Predictions of a model fitted to DFT (not calculations)

Calculations on the bismuth nickel oxide BiNiO3 (R3) with ML-r²SCAN+U yield a hydrostatic bulk modulus of 133 GPa. With ML-r²SCAN+rVV10, we obtain for ErYSeO6 (P212121) (at 300 K) a lattice thermal conductivity (c) of 5 W/(m K). Calculations on the yttrium silver sulfide YAgS2 (P-421m) with ML-r²SCAN yield an ionic permittivity of 10. With ML-r²SCAN, we obtain for Hf2TaIr intermetallic (P4/mmm) an interband ε2 (5 eV) of 12.